Estimated by a model fitted to DFT

L10 NbIr (100)/tetragonal strontium disulfide (112) interface
functional: estimated r2SCAN+rVV10
remark: this method failed a lab check: work of separation
work of separation: 3.13 J/m²

orthorhombic ditungsten carbide (010)/hexagonal zirconium diboride (101̄1) interface
functional: estimated r2SCAN+rVV10
work of separation: 4.42 J/m²

P4/mmm NbRu(110) on I4/mcm Mo5Si3(101)
functional: estimated r2SCAN+rVV10
work of separation: 4.73 J/m²

diniobium carbide (011̄1) (anti-CdI2 structure) with a vanadium (110) overlayer
functional: estimated r2SCAN+rVV10
remark: this method has passed no lab check, and failed one on pairs that react
work of separation: 4.67 J/m²

orthorhombic Pd₇Se₄ (010)/AlB2-type yttrium disilicide (112̄0) interface
functional: estimated r2SCAN+rVV10
work of separation: 2.58 J/m²

silicon nitride (0001) (α-silicon nitride structure) with a cobalt aluminide (110) overlayer
functional: estimated r2SCAN+rVV10
remark: this method failed its lab check
work of separation: 2.35 J/m²

L10 NbIr (101)/cubic indium phosphide (111)A interface
functional: estimated r2SCAN+rVV10
remark: this method failed a lab check: work of separation
work of separation: 2.5 J/m²

orthorhombic cobalt digermanide (201)/tetragonal strontium molybdate (001) interface
functional: estimated r2SCAN+rVV10
remark: this method failed a lab check: work of separation
work of separation: 0.5 J/m²

P63/mmc BN(0001) on P42/mbc SeO2(100)
functional: estimated r2SCAN+rVV10
work of separation: 0.25 J/m²

cubic aluminum phosphide (100)/spinel magnesium indium sulfide (100) interface
functional: estimated r2SCAN+rVV10
work of separation: 2.38 J/m²

trigonal zirconium ditelluride (0001)/B2 HoRh (111) interface
functional: estimated r2SCAN+rVV10
work of separation: 1.59 J/m²

hexagonal titanium (101̄0)/α-Li₃N (112̄0) interface
functional: estimated r2SCAN+rVV10
remark: this method failed a lab check: work of separation
work of separation: 2.9 J/m²

titanium monosilicide (110) (FeB structure) with a tungsten (110) overlayer
functional: estimated r2SCAN+rVV10
remark: this method has passed no lab check, and failed one on pairs that react
work of separation: 3.91 J/m²

MAX-phase V₂GaC (0001)/rhombohedral copper indium oxide (011̄2) interface
functional: estimated r2SCAN+rVV10
remark: this method failed a lab check: work of separation
work of separation: 2.91 J/m²

hexagonal tungsten carbide (112̄0)/pyroxene-type BiGaO₃ (100) interface
functional: estimated r2SCAN+rVV10
remark: this method failed a lab check: work of separation
work of separation: 2.74 J/m²

tetragonal copper zinc germanium selenide (101)/rhombohedral strontium cyanamide (112̄0) interface
functional: estimated r2SCAN+rVV10
work of separation: 1.23 J/m²